Machine-learning estimates, not calculations

compound	functional	remark	work of separation [J m-2]
NbC(100) covered by TaO2(110)	estimated r2SCAN+rVV10	-	1.1
LaTaO4(001) covered by CaTiO3(100)	estimated r2SCAN+rVV10	-	1.3
P63/mmc Hf3Al3C5(0001) on Pnnm OsP2(010)	estimated r2SCAN+rVV10	this method failed a lab check: work of separation	2.8
Fm-3m Yb(100) on I-42m Cu2CdSnS4(001)	estimated r2SCAN+rVV10	this method failed a lab check: work of separation	3.4
P-4m2 AlInP2(100) [zincblende (110)] on Fd-3m Co3O4(111)	estimated r2SCAN+rVV10	-	2.2
Pmmn TaNi3(010) on P42/mnm RuO2(100)	estimated r2SCAN+rVV10	-	4
Ni(001)/quartz-structured GeO2(0001) interface	estimated r2SCAN+rVV10	this method failed a lab check: a work of adhesion's change between two substrates	0.6
HfW2(110) covered by NiGe(101)	estimated r2SCAN+rVV10	-	4.4
LiZn(111) covered by Cu3Al(001)	estimated r2SCAN+rVV10	-	1.8
Ru(0001) covered by BaAg5(0001)	estimated r2SCAN+rVV10	-	2.7
YSi(001) covered by Cu3Al(001)	estimated r2SCAN+rVV10	-	2.2
Fm-3m ThP(100) on I-42d AgAlS2(101)	estimated r2SCAN+rVV10	this method failed a lab check: work of separation	1.1
Bi2Al4O9(010) covered by Zr5Ge3(10-10)	estimated r2SCAN+rVV10	this method failed a lab check: work of separation	2.7
Ir(111)/N-terminated tungsten carbide-structured TaN(10−12) interface	estimated r2SCAN+rVV10	this method has passed no lab check, and failed one on pairs that react	2.8
Pd(100) covered by W5Si3(100)	estimated r2SCAN+rVV10	-	4.1
MgF2(110) covered by ZrMo2O8(20-1)	estimated r2SCAN+rVV10	-	1.1